Estimates for ideal, clean interfaces

When orthorhombic CrB(010) deposited on tetragonal Cu2CdSiTe4(001) is calculated with ML-predicted r2SCAN+rVV10 (remark: this method failed a lab check: work of separation), the work of separation W_sep is 2.24 J m-2. When hexagonal Hf(0001) deposited on half-Heusler DyNiSb(110) is calculated with ML-predicted r2SCAN+rVV10 (remark: this method failed a lab check: work of separation), the work of separation W_sep is 2.96 J m-2. When Fd-3m Ti2C(100) on Pm-3m VTc(110) is calculated with ML-predicted r2SCAN+rVV10, the work of separation W_sep is 4.19 J m-2. When cubic LaNi2(111) deposited on tetragonal RbN3(001) is calculated with ML-predicted r2SCAN+rVV10 (remark: this method failed a lab check: work of separation), the work of separation W_sep is 0.88 J m-2. When Ta(110) on SiO2(001) (α-cristobalite structure) is calculated with ML-predicted r2SCAN+rVV10 (remark: this method failed a lab check: a work of adhesion's change between two substrates), the work of separation W_sep is 2.98 J m-2. When Pd(001) on TiO2(001) (anatase structure) is calculated with ML-predicted r2SCAN+rVV10 (remark: this method failed a lab check: a work of adhesion's change between two substrates), the work of separation W_sep is 1.39 J m-2. When C15 MgCu2(110) deposited on rutile IrO2(110) is calculated with ML-predicted r2SCAN+rVV10, the work of separation W_sep is 3.11 J m-2. We ran ML-predicted r2SCAN+rVV10 on I4/mmm Gd2BiO2(101) on Pm-3m HfRu(111) and found that its work of separation W_sep is 2.64 J m-2. When orthorhombic LaRh(010) deposited on L12 Ni3Si(110) is calculated with ML-predicted r2SCAN+rVV10, the work of separation W_sep is 2.98 J m-2. We ran ML-predicted r2SCAN+rVV10 on hexagonal Pd2Si(11-21) deposited on fcc Pt(111) and found that its work of separation W_sep is 3.9 J m-2. When Pb(001) bonded to MoC(10−11) (tungsten carbide structure) is calculated with ML-predicted r2SCAN+rVV10 (remark: this method has passed no lab check, and failed one on pairs that react), the work of separation W_sep is 1.8 J m-2. We ran ML-predicted r2SCAN+rVV10 on P63/mmc Ti(10-10) on P63/mmc Co(0001) and found that its work of separation W_sep is 4.85 J m-2. When fcc Cu(111) deposited on orthorhombic CaBr2(100) is calculated with ML-predicted r2SCAN+rVV10 (remark: this method failed a lab check: work of separation), the work of separation W_sep is 0.44 J m-2. When hexagonal Nb3Se4(10-10) deposited on cubic AcH2(110) is calculated with ML-predicted r2SCAN+rVV10, the work of separation W_sep is 1.25 J m-2. We ran ML-predicted r2SCAN+rVV10 on trigonal CaZn2As2(10-11) deposited on orthorhombic Cu2CdGeS4(010) and found that its work of separation W_sep is 0.49 J m-2. We ran ML-predicted r2SCAN+rVV10 on B2 TiTc(111) deposited on orthorhombic GeS(100) (remark: this method failed a lab check: work of separation) and found that its work of separation W_sep is 3.56 J m-2.